Surrogate-model predictions

[ML-estimated HSE06] baddeleyite-type hafnium dioxide, W–Na defect pair (W_Hf–Naᵢ): binding energy (W_Hf (q = -1) + Naᵢ (q = -1) -> (W_Hf–Naᵢ) (q = -2), energy released on pairing) = 1.2 eV
[ML-estimated HSE06] alpha-aluminium oxide (R3̄c, No. 167), Fe–In defect pair (Fe_Al–In_Al): binding energy (Fermi level at the conduction band minimum, energy released on pairing) = -0.37 eV
[ML-predicted HSE06] aluminium nitride, Fe–N defect pair (Fe_Al–Nᵢ): binding energy (Fe_Al (q = -1) + Nᵢ (q = -3) -> (Fe_Al–Nᵢ) (q = -4), energy released on pairing) = -0.54 eV
[estimated HSE06] 4H-carborundum, B–I defect pair (B_C–I_C): binding energy (Fermi level at the valence band maximum, energy released on pairing) = 0.76 eV
[surrogate HSE06] elemental silicon, La–Pd defect pair (La_Si–Pd_Si) (remark: shallow levels aren't counted): acceptor ionization energy (0/1−) = 0.97 eV
[ML-predicted r2SCAN] tetragonal zirconium oxide, Mo interstitial migration, q=+1: migration barrier = 2.09 eV
[estimated HSE06] diamond-cubic Ge (Fd-3m), Pt on Ge's site next to Sn on Ge's site: binding energy (Fermi level in the middle of the gap, energy released on pairing) = 0.18 eV
[ML-predicted HSE06] beta-Ga2O3 (C2/m), Br on O's site next to interstitial C: binding energy (Br_O (q = +1) + Cᵢ (q = +1) -> (Br_O–Cᵢ) (q = +2), energy released on pairing) = -0.72 eV